Estimates for ideal, clean interfaces

## Rh(001)/C(110) (diamond type) stack
ML-estimated r2SCAN+rVV10 results
remark: this method failed its lab check
W_sep: 5.17 J m⁻²

## Pnma Ir2Si(010) on F-43m CdTe(110)
ML-estimated r2SCAN+rVV10 results
remark: this method failed a lab check: work of separation
W_sep: 1.36 J m⁻²